Task: estimate the ML-DFT (r2SCAN) result for Cu2Au8Ga (space group C2/m).
Answer: lowest plasmon energy ħω_pl 15.2 eV

Task: estimate the ML-DFT (r2SCAN) result for YPd5Sn (space group P4/mmm).
Answer: lowest plasmon energy ħω_pl 9.7 eV

Task: estimate the ML-DFT (r2SCAN) result for Mn3Au (space group Fm-3m).
Answer: lowest plasmon energy ħω_pl 12.6 eV

Q: What does ML-DFT (r2SCAN) give for LaIr5Ag2 (space group Immm)?
A: The lowest plasmon energy ħω_pl is 13.0 eV.

Task: estimate the ML-DFT (r2SCAN) result for AuPtZn4Si2 (space group P-6m2).
Answer: lowest plasmon energy ħω_pl 15.9 eV

Task: estimate the ML-DFT (r2SCAN) result for Rh2Zn3Ge2 (space group P63/mmc).
Answer: lowest plasmon energy ħω_pl 16.6 eV

Q: What does ML-r2SCAN+rVV10 give for GePdAu2Se8 (space group C2/m)?
A: The lowest plasmon energy ħω_pl is 18.7 eV.

Task: estimate the ML-DFT (r2SCAN) result for KMg3GePd (space group C2).
Answer: lowest plasmon energy ħω_pl 10.2 eV

Task: estimate the ML-DFT (r2SCAN) result for Mg8Sc3Ag3TeRh3 (space group P4/nmm).
Answer: lowest plasmon energy ħω_pl 11.8 eV

Q: What does ML-DFT (r2SCAN) give for Sr6Y3Mg4Ga3 (space group Immm)?
A: The lowest plasmon energy ħω_pl is 10.4 eV.

Q: What does ML-DFT (r2SCAN) give for TiLiH (space group Pmma)?
A: The lowest plasmon energy ħω_pl is 11.6 eV.

Q: What does ML-r2SCAN+rVV10 give for Cu2GeS2Se (space group Imm2)?
A: The lowest plasmon energy ħω_pl is 17.6 eV.